Surrogate-model predictions

Formula & Space group & System & Method & Result \\
\hline
cuprite (Cu$_{2}$O) & - & tantalum dopant on a copper site neighboring a tellurium dopant on an oxygen site (TaCu–TeO) & surrogate HSE & association energy (Ta$_{Cu}$[0] + Te$_{O}$[0] -> (Ta$_{Cu}$-Te$_{O}$)[0], energy cost of separating the pair) 0.31 eV \\
α-Al$_{2}$O$_{3}$ & R$\bar{3}$c & gallium dopant on an aluminum site neighboring a tin dopant on an aluminum site (GaAl–SnAl) & estimated HSE & association energy (Ga$_{Al}$[0] + Sn$_{Al}$[-] -> (Ga$_{Al}$-Sn$_{Al}$)[-], energy cost of separating the pair) 0.14 eV \\
monoclinic Ga$_{2}$O$_{3}$ & - & potassium dopant on a gallium site neighboring a magnesium dopant on a gallium site (KGa–MgGa) & ML-estimated HSE & association energy (E$_{F}$ = E$_{v}$ + E$_{g}$/2, energy cost of separating the pair) -0.62 eV \\
zinc-blende GaP & - & beryllium dopant on a gallium site neighboring a selenium dopant on a phosphorus site (BeGa–SeP) & surrogate HSE & association energy (neutral defects, energy cost of separating the pair) 2.85 eV \\
ordered Hf$_{0.5}$Zr$_{0.5}$O$_{2}$ & Pc & germanium dopant on a zirconium site neighboring a silicon dopant on a zirconium site (GeZr–SiZr), chemically ordered alloy & surrogate HSE & association energy (Fermi level at the host's own trapped hole's level, energy cost of separating the pair) 0.37 eV \\
w-AlN & - & aluminum vacancy neighboring an interstitial chlorine atom (V$_{Al}$–Cl$_{i}$) & surrogate HSE & association energy (V$_{Al}$[-] + Cl$_{i}$[+] -> (V$_{Al}$-Cl$_{i}$)[0], energy cost of separating the pair) 3.82 eV \\
baddeleyite (ZrO$_{2}$) & - & indium dopant on a zirconium site neighboring an interstitial beryllium atom (In$_{Zr}$–Be$_{i}$) & surrogate HSE & association energy (neutral defects, energy cost of separating the pair) 3.81 eV \\
2H-WSe$_{2}$ & P6$_{3}$/mmc & iron dopant on a tungsten site neighboring an interstitial chromium atom (Fe$_{W}$–Cr$_{i}$) & ML-predicted HSE & association energy (Fe$_{W}$[0] + Cr$_{i}$[0] -> (Fe$_{W}$-Cr$_{i}$)[0], energy cost of separating the pair) 1.77 eV \\
α-GaN & - & scandium dopant on a gallium site neighboring a nitrogen self-interstitial (Sc$_{Ga}$–N$_{i}$) & ML-HSE & association energy (Sc$_{Ga}$[0] + N$_{i}$[+] -> (Sc$_{Ga}$-N$_{i}$)[+], energy cost of separating the pair) 0.21 eV \\
4H-SiC & P6$_{3}$mc & beryllium dopant on a silicon site neighboring a sulfur dopant on a silicon site (BeSi–SSi) & ML-HSE & association energy (Be$_{Si}$[2-] + S$_{Si}$[+] -> (Be$_{Si}$-S$_{Si}$)[-], energy cost of separating the pair) 1.26 eV \\
C & Fd-3m & Ge on C's site next to interstitial Be & surrogate HSE & association energy (neutral defects, energy cost of separating the pair) 0.07 eV \\
α-quartz SiO2 & P3221 & interstitial O next to interstitial vanadium (V, which isn't a vacancy) & ML-estimated HSE & association energy (n-type limit, E$_{F}$ = E$_{c}$, energy cost of separating the pair) 0.2 eV \\